Surrogate-model predictions

estimated r²SCAN+rVV10 gives Im-3m K(100) on Pm-3m TiTc(100) a work of separation (WoS) of 1.1 J/m2.
estimated r²SCAN+rVV10 predicts that zinc cyanamide (100) grown on barium indate (100) has a work of separation (WoS) of 1.1 J/m2.
estimated r²SCAN+rVV10 predicts that copper(100) grown on cubic hafnium oxide (110) (remark: this method failed a lab check: work of separation) has a work of separation (WoS) of 1.3 J/m2.
estimated r²SCAN+rVV10 predicts that Ni3Sn4(100) grown on zirconium monogermanide (110) has a work of separation (WoS) of 2.4 J/m2.
estimated r²SCAN+rVV10 predicts that molybdenum(110) grown on silver bromide (100) (remark: this method failed a lab check: work of separation) has a work of separation (WoS) of 1.8 J/m2.
estimated r²SCAN+rVV10 gives LaZn(100) grown on beryllium sulfide (110) (remark: this method failed a lab check: work of separation) a work of separation (WoS) of 1 J/m2.
estimated r²SCAN+rVV10 predicts that a strontium(111) coating on anti-CdI2-type tantalum hemicarbide (0001) (remark: this method has passed no lab check, and failed one on pairs that react) has an interfacial cleavage energy of 2 J/m2.
estimated r²SCAN+rVV10 gives tin telluride (110) grown on tin disulfide (0001) a work of separation (WoS) of 0.3 J/m2.